Surrogate-model predictions for possibly hypothetical materials (not first-principles results)

monoclinic Tl3Ni2PaO6 (space group C2/m, monoclinic); ML-r2SCAN+U+rVV10; shear modulus 35.2 GPa
glassy Zn0.4Ga0.32In0.17W0.11O1.465; ML-r2SCAN+rVV10 (remark: a learned potential made the glass); Young's modulus 90 GPa